Machine-learning estimates, not calculations

According to ML-HSE06, the 1NN complex of one O atom in place of a host C atom with the Sc_Si substitutional defect in 4H-SiC (remark: shallow levels aren't counted) has a E_C − ε(0/-1) of 0.38 eV.
According to ML-HSE06, one Cu atom in place of a host Hf atom paired with Si at a site normally held by Hf at nearest-neighbour distance in HfO2 (Pca21) (remark: shallow levels aren't counted) has a (-1/-2) level measured from the valence band maximum of 1.98 eV.
According to estimated HSE06, a complex of substitutional boron on the silicon sublattice and calcium replacing a silicon atom in α-quartz SiO2 has a fixed-charge binding energy for B_Si(0) + Ca_Si(0) → B_Si–Ca_Si(0) of 2.48 eV.
According to ML-predicted HSE06, Sb at a site normally held by Si with a single Li interstitial as its nearest neighbour in diamond cubic Si (Fd-3m) has a binding energy (attraction positive) for Sb_Si(+1) + Li_i(+1) + 2 e⁻ → Sb_Si–Li_i(0) of -0.1 eV.
According to surrogate HSE06, a complex of phosphorus replacing an aluminum atom and an aluminum vacancy in alpha-Al2O3 has a pair binding energy for a Fermi level at mid-gap of 3.04 eV.
According to ML-predicted HSE06, the K_Ga-Co_i complex in zinc-blende GaAs (F-43m) has a Fermi-level-dependent binding energy at the conduction band's bottom of 0.85 eV.
At the surrogate HSE06 level, the Sr interstitial [+2] in InGaZnO4 (ordered crystalline) shows a hopping barrier for long-range diffusion of 1.3 eV.
According to estimated HSE06, Na on the La sublattice immediately neighbouring the V_O defect in hexagonal La2O3 (P-3m1) (remark: shallow levels aren't counted) has a ε(+2/0) above the valence band maximum of 0.98 eV.
At the estimated HSE06 level, Hf substituting for Zr next to an interstitial Cu atom in monoclinic ZrO2 (P21/c) shows a binding energy (Fermi level at mid-gap) of 0.02 eV.
According to ML-estimated HSE06, the first-neighbour pair formed by the Zn vacancy and I on the O sublattice in wurtzite ZnO (remark: shallow levels aren't counted) has a 0/-1 thermodynamic level (from VBM) of 1.51 eV.
At the surrogate HSE06 level, Ag on Ga's site next to Si on O's site in monoclinic Ga2O3 shows a binding energy of the complex formed via Ag_Ga(-2) + Si_O(+4) → Ag_Ga–Si_O(+2) of 3.99 eV.
At the ML-HSE06 level, Si substituting for S beside a C atom occupying a S site in bulk 2H-MoS2 (remark: shallow levels aren't counted) shows a ε(0/-1) measured down from the conduction band edge of 0.57 eV.